Machine-learning estimates (not simulated directly)

According to ML-HSE06 + SOC, In0.5Ga0.5As/GaP0.125Sb0.875 on InP(001) (remark: this method failed a lab check) has a hole barrier from the first layer into the second layer of -0.68 eV.
According to ML-HSE06 + SOC, the junction between In₀.₂₅Al₀.₇₅P and Ge on GaAs(001) (remark: this method failed a lab check) has a hole barrier from the first layer into the second layer of -1.43 eV.
According to ML-HSE06 + SOC, AlAs/In0.75Al0.25As0.125P0.875 on In0.25Ga0.75As(001) (remark: this method failed a lab check) has a hole barrier from the first layer into the second layer of 0.01 eV.
At the ML-HSE06 + SOC level, the junction between In₀.₃₇₅Ga₀.₆₂₅As₀.₀₆₂₅Sb₀.₉₃₇₅ and In₀.₁₈₇₅Ga₀.₈₁₂₅Sb on InAs(001) (remark: this method failed a lab check) shows a hole barrier from the first layer into the second layer of 0.02 eV.
According to ML-HSE06 + SOC, the junction between In₀.₇₅Al₀.₂₅As₀.₂₅P₀.₇₅ and Si₀.₄₀₆₂₅Ge₀.₅₉₃₇₅ on Si(001) (remark: this method failed a lab check) has a hole barrier from the first layer into the second layer of -0.44 eV.
According to ML-HSE06 + SOC, GaAs0.375Sb0.625/Zn0.875Mg0.125S0.125Se0.875 on GaAs(110) (remark: this method failed a lab check) has a hole barrier from the first layer into the second layer of 1.94 eV.
According to ML-HSE06 + SOC, the junction between Zn₀.₁₂₅Cd₀.₈₇₅Te and Zn₀.₁₈₇₅Cd₀.₂₅Mg₀.₅₆₂₅Te on CdTe(001) (remark: this method failed a lab check) has a hole barrier from the first layer into the second layer of 0.34 eV.
According to ML-HSE06 + SOC, In0.375Ga0.625As/Si0.03125Ge0.96875 on GaAs(001) (remark: this method failed a lab check) has a hole barrier from the first layer into the second layer of -0.38 eV.
At the ML-HSE06 + SOC level, In0.5Al0.5As/In0.5Al0.125Ga0.375P on GaAs(001) (remark: this method failed a lab check) shows a hole barrier from the first layer into the second layer of 0.44 eV.
At the ML-HSE06 + SOC level, the junction between AlAs₀.₁₂₅Sb₀.₈₇₅ and InAs₀.₈₁₂₅Sb₀.₁₈₇₅ on InAs(001) (remark: this method failed a lab check) shows a hole barrier from the first layer into the second layer of -0.09 eV.
According to ML-HSE06 + SOC, Ge/In0.3125Al0.125Ga0.5625P on GaAs(001) (remark: this method failed a lab check) has a hole barrier from the first layer into the second layer of 1.03 eV.
According to ML-HSE06 + SOC, the junction between Si₀.₀₆₂₅Ge₀.₉₃₇₅ and AlAs₀.₅₆₂₅P₀.₄₃₇₅ on Ge(110) (remark: this method failed a lab check) has a hole barrier from the first layer into the second layer of 1.38 eV.
According to ML-HSE06 + SOC, the junction between Ge and In₀.₃₁₂₅Ga₀.₆₈₇₅Sb₀.₅P₀.₅ on Al₀.₂₅Ga₀.₇₅As(001) (remark: this method failed a lab check) has a hole barrier from the first layer into the second layer of 0.12 eV.
According to ML-HSE06 + SOC, the junction between Hg₀.₆₂₅Cd₀.₃₇₅Te and InSb on Hg₀.₅Cd₀.₅Te(001) (remark: this method failed a lab check) has a hole barrier from the first layer into the second layer of -0.28 eV.
At the ML-HSE06 + SOC level, In0.0625Al0.9375As0.1875Sb0.8125/In0.25Ga0.75As0.3125Sb0.6875 on ZnTe(001) (remark: this method failed a lab check) shows a hole barrier from the first layer into the second layer of -0.37 eV.
According to ML-HSE06 + SOC, the junction between Zn₀.₁₂₅Cd₀.₈₇₅Se₀.₈₇₅Te₀.₁₂₅ and In₀.₆₈₇₅Al₀.₃₁₂₅P₀.₅Sb₀.₅ on GaSb(110) (remark: this method failed a lab check) has a hole barrier from the first layer into the second layer of -0.82 eV.
According to ML-HSE06 + SOC, the junction between AlSb and In₀.₈₇₅Ga₀.₁₂₅As₀.₅Sb₀.₅ on InP(001) (remark: this method failed a lab check) has a hole barrier from the first layer into the second layer of -0.24 eV.
At the ML-HSE06 + SOC level, In0.125Ga0.875As0.6875P0.3125/In0.125Al0.0625Ga0.8125As on In0.25Al0.75As(001) (remark: this method failed a lab check) shows a hole barrier from the first layer into the second layer of -0.03 eV.
At the ML-HSE06 + SOC level, the junction between In₀.₀₆₂₅Ga₀.₉₃₇₅Sb and Hg₀.₃₁₂₅Cd₀.₆₈₇₅S₀.₃₇₅Se₀.₆₂₅ on ZnTe(001) (remark: this method failed a lab check) shows a hole barrier from the first layer into the second layer of 1.28 eV.
According to ML-HSE06 + SOC, Al0.125Ga0.875As0.375Sb0.625/In0.6875Ga0.3125P on Ge(110) (remark: this method failed a lab check) has a hole barrier from the first layer into the second layer of 1.12 eV.
At the ML-HSE06 + SOC level, the junction between In₀.₆₂₅Al₀.₃₇₅As₀.₉₃₇₅Sb₀.₀₆₂₅ and In₀.₅₆₂₅Al₀.₃₇₅Ga₀.₀₆₂₅As on InP(001) (remark: this method failed a lab check) shows a hole barrier from the first layer into the second layer of 0.14 eV.
According to ML-HSE06 + SOC, the junction between Si₀.₆₈₇₅Ge₀.₁₈₇₅Sn₀.₁₂₅ and Bi₀.₇₁₈₇₅Sn₀.₂₈₁₂₅ on In₀.₃₁₂₅Al₀.₆₈₇₅As₀.₇₅P₀.₂₅(001) (remark: this method failed a lab check) has a hole barrier from the first layer into the second layer of -0.94 eV.
According to ML-HSE06 + SOC, the junction between In₀.₉₃₇₅Ga₀.₀₆₂₅Sb and In₀.₈₇₅Ga₀.₁₂₅As₀.₈₇₅Sb₀.₁₂₅ on InAs(001) (remark: this method failed a lab check) has a hole barrier from the first layer into the second layer of 0.78 eV.
According to ML-HSE06 + SOC, GaP/In0.1875Ga0.8125As0.4375P0.5625 on GaAs(001) (remark: this method failed a lab check) has a hole barrier from the first layer into the second layer of -0.07 eV.